Machine-learning estimates for materials that may not exist

compound	symmetry	theory	remark	result
a-SnNbS (atomic ratio Sn:Nb:S = 47:5:48)	-	ML-r2SCAN+rVV10	a learned potential made the glass	density 4.54 g/cm³
TiRhN(1 0 0) surface	No. 62	ML-r²SCAN	-	E_vac − EF 3.25 eV